Estimated by a model fitted to DFT

Si2N2O in Cmc21, Mg occupying one Si site next to one B atom in place of a host Si atom
functional: ML-HSE06
remark: shallow levels aren't counted
transition level above valence band (-2/-3): 3.43 eV

zinc-blende CdTe, Ti_i [+4]
functional: estimated r2SCAN
diffusion barrier: 1.36 eV

α-quartz SiO2, F on the O sublattice directly beside Fe occupying one Si site
functional: ML-predicted HSE06
remark: shallow levels aren't counted
thermodynamic charge transition level (0/-2) from the valence band: 6.44 eV

corundum (Al2O3), La occupying one Al site as a nearest neighbour of the Cu_i defect
functional: surrogate HSE06
remark: shallow levels aren't counted
position of the +2/+1 level above the VBM: 2.81 eV

ZnS in F-43m, diffusing Hf interstitials in charge state +4, zinc-blende
functional: ML-r2SCAN
long-range migration barrier: 1.86 eV

rhombohedral perovskite LaAlO3, N at an O site next to Si on the Al site
functional: ML-HSE06
charge-conserving binding energy for N_O(+4) + Si_Al(+1) → N_O–Si_Al(+5): -0.51 eV

beta-Ga2O3 in C2/m, one Ti atom in place of a host Ga atom directly beside the F_i defect
functional: estimated HSE06
pair binding energy (Ti_Ga(+1) + F_i(0) → Ti_Ga–F_i(+1)): 0.25 eV

SiC, As on the Si site paired with a Si vacancy in the +2 charge state, 4H
functional: ML-estimated HSE06
hopping barrier for long-range diffusion: 6.56 eV

BAs in F-43m, substitutional Nb on the B sublattice diffusing with a B vacancy carrying total charge +2, zinc-blende
functional: ML-estimated r2SCAN
kinetic barrier to long-range diffusion: 4.01 eV

monoclinic HfO2, extra O atom between lattice sites in the first coordination shell of one La atom in place of a host Hf atom
functional: ML-HSE06
complex binding energy for total charge -3: 0.17 eV

cubic BN, Mo on B's site next to interstitial Cu
functional: ML-HSE06
remark: shallow levels aren't counted
location of ε(+4/+3) above the valence band edge: 0.42 eV

zinc-blende InP, complex of Ga substituting for P and W replacing an In atom
functional: ML-HSE06
remark: shallow levels aren't counted
ε(+1/0) referenced to the valence band edge: 1 eV

c-Si, Cu_i defect and Cl at an interstitial site side by side
functional: surrogate HSE06
remark: shallow levels aren't counted
+2/+1 ionization level above the VBM: 0.47 eV

cassiterite (SnO2), nearest-neighbour configuration of one Ga atom in place of a host O atom and Ag on the Sn sublattice
functional: ML-predicted HSE06
binding energy of the complex formed via Ag_Sn(-2) + Ga_O(+3) → Ag_Sn–Ga_O(+1): 4.64 eV

2H-WSe2 in P63/mmc, Si replacing a Se atom beside Mn substituting for W
functional: estimated HSE06
binding energy when E_F lies at the conduction band's bottom: -0.15 eV

wurtzite GaN in P63mc, interstitial H next to interstitial K
functional: surrogate HSE06
binding energy (positive if they attract) (Fermi level at the valence band's top): -0.13 eV

In2O3 in Ia-3, interstitial Pd carrying total charge +3, bixbyite
functional: ML-predicted HSE06
hopping barrier for long-range diffusion: 1.2 eV

β-Si3N4, Sr-on-Si substitution paired with a vacancy left by a missing Si atom at nearest-neighbour distance
functional: ML-HSE06
remark: shallow levels aren't counted
(-4/-5) level measured from the valence band maximum: 3.96 eV

hafnon, HfSiO4, Al_Si-Zr_Si pair
functional: ML-predicted HSE06
remark: shallow levels aren't counted
ε(-1/-3) measured down from the conduction band edge: 0.23 eV

A-lanthanum oxide, substitutional Sc on the La site complexed with the vanadium interstitial
functional: ML-HSE06
binding energy (positive if they attract) (between neutral defects): 0.53 eV

CuAu-I ordered InGaAs2, vacancy on the Ga sublattice next to substitutional Hf on the Ga site, an ordered alloy
functional: estimated HSE06
remark: shallow levels aren't counted
-1/-2 level below the conduction band minimum: 0.3 eV

rutile GeO2, complex of a F atom occupying an O site and Ta substituting for Ge
functional: ML-predicted HSE06
E_B (neutral): -0.28 eV

cubic diamond (C), Ni at a C site beside Al replacing a C atom
functional: ML-HSE06
binding energy for Al_C(-1) + Ni_C(-2) → Al_C–Ni_C(-3): -1.29 eV

HfZrO4 in Pc, nearest-neighbor pair of Sr on the Zr site and Be on the Hf site, an ordered alloy
functional: ML-predicted HSE06
binding energy (positive if they attract) (between neutral defects): 2.14 eV

wurtzite ZnO, Nb_Zn-F_i complex
functional: estimated HSE06
complex binding energy, Nb_Zn(+3) + F_i(-1) → Nb_Zn–F_i(+2): 1.59 eV

m-ZrO2, first-neighbour pair formed by Nb on the Zr sublattice and the Li interstitial
functional: estimated HSE06
binding energy (positive if they attract) (Nb_Zr(0) + Li_i(+1) → Nb_Zr–Li_i(+1)): 0.17 eV

bulk 2H-molybdenum disulfide in P63/mmc, No. 194, vanadium hopping between interstitial positions, q=+2
functional: ML-estimated DFT (r2SCAN)
migration barrier: 1.43 eV

germanium, single Te atom replacing Ge next to a single Ba atom replacing Ge
functional: estimated HSE06
binding energy (positive if they attract) (Ba_Ge(0) + Te_Ge(+2) → Ba_Ge–Te_Ge(+2)): 0.96 eV

zinc-blende ZnTe, complex of As replacing a Zn atom and a Cl interstitial
functional: ML-predicted HSE06
pair binding energy (As_Zn(-1) + Cl_i(-1) → As_Zn–Cl_i(-2)): -0.06 eV

crystalline InGaZnO4, with Ga and Zn ordered in rows, complex of the Na_Zn substitutional defect and Sn occupying one In site at nearest-neighbour separation
functional: ML-estimated HSE06
binding energy when E_F lies at mid-gap: 0.38 eV

LiTaO3, Au(i) with charge +3, rhombohedral
functional: ML-r2SCAN
rate-limiting migration barrier: 2.14 eV

α-SnO in P4/nmm, complex of substitutional W on the Sn sublattice and an Y atom occupying a Sn site
functional: ML-HSE06
binding energy when E_F lies at mid-gap: -0.26 eV